Machine-learning estimates, not calculations

formula, theory, remark, result
P4/mmm CoPt(001) on P21/c LaTaO4(100), surrogate r2SCAN+rVV10, this method failed a lab check: work of separation, work of separation (WoS) 1.24 J/m²
cubic CuAu3(100)/rhombohedral LaCuO3(01-12), surrogate r2SCAN+rVV10, -, work of separation (WoS) 2.54 J/m²
tetragonal Mo3B2(201)/tetragonal ZnSnAs2(110), surrogate r2SCAN+rVV10, this method failed a lab check: work of separation, work of separation (WoS) 2.2 J/m²
Mg(0001) on a delafossite-structured PdCoO2(01−12) substrate, surrogate r2SCAN+rVV10, "this method has passed no lab check, and failed one on pairs that react", interfacial cleavage energy 2.42 J/m²
cubic InSb(110)/cubic KHgF3(110), surrogate r2SCAN+rVV10, -, work of separation (WoS) 1.24 J/m²
tetragonal FePt(101)/hexagonal ScB2(11-20), surrogate r2SCAN+rVV10, -, work of separation (WoS) 3.67 J/m²
tetragonal NbIr(100)/orthorhombic Pd2B(101), surrogate r2SCAN+rVV10, -, work of separation (WoS) 4.38 J/m²
cubic TbAs(100)/cubic LaCd(100), surrogate r2SCAN+rVV10, -, work of separation (WoS) 1.77 J/m²
orthorhombic FeSe2(001)/tetragonal CdAs2(110), surrogate r2SCAN+rVV10, -, work of separation (WoS) 0.92 J/m²
P21/c La2SiO5(10-1) on P3121 GaAsO4(01-12), surrogate r2SCAN+rVV10, -, work of separation (WoS) 1.02 J/m²
Ca(111) on an aluminium diboride-structured YB2(10−11) substrate, surrogate r2SCAN+rVV10, "this method has passed no lab check, and failed one on pairs that react", interfacial cleavage energy 1.65 J/m²
rhombohedral Cr2O3(0001)/tetragonal ZrO2(001), surrogate r2SCAN+rVV10, -, work of separation (WoS) 1.16 J/m²
R-3m KYS2(10-14) on P63mc BeO(10-10), surrogate r2SCAN+rVV10, -, work of separation (WoS) 1.06 J/m²
cubic SrTl(110)/tetragonal TaP(001), surrogate r2SCAN+rVV10, -, work of separation (WoS) 2.64 J/m²
Mg(0001) on a FeSi-structured RhSi(001) substrate, surrogate r2SCAN+rVV10, "this method has passed no lab check, and failed one on pairs that react", interfacial cleavage energy 2.15 J/m²
monoclinic NbAs2(001)/cubic Ni(100), surrogate r2SCAN+rVV10, -, work of separation (WoS) 3.77 J/m²
orthorhombic Mo2C(101)/tetragonal KN3(100), surrogate r2SCAN+rVV10, this method failed a lab check: work of separation, work of separation (WoS) 1.12 J/m²
Fm-3m LaMg3(110) on P4/mmm FeNi(100), surrogate r2SCAN+rVV10, -, work of separation (WoS) 2.99 J/m²
cubic ErMg(100)/cubic YRh2(100), surrogate r2SCAN+rVV10, -, work of separation (WoS) 3.71 J/m²
cubic MgAg(111)/cubic BaSnO3(110), surrogate r2SCAN+rVV10, this method failed a lab check: work of separation, work of separation (WoS) 1.96 J/m²
rhombohedral Sr3P2O8(0001)/trigonal Mg4Ta2O9(0001), surrogate r2SCAN+rVV10, -, work of separation (WoS) 2.03 J/m²
cubic HoTl(110)/tetragonal Hf3Si2(100), surrogate r2SCAN+rVV10, -, work of separation (WoS) 2.71 J/m²
Hf(0001) on a scheelite-structured LiYF4(112) substrate, surrogate r2SCAN+rVV10, this method failed a lab check: a work of adhesion's change between two substrates, interfacial cleavage energy 0.88 J/m²
Cmmm Ta5B6(010) on Pm-3m BaNbO3(100), surrogate r2SCAN+rVV10, -, work of separation (WoS) 2.46 J/m²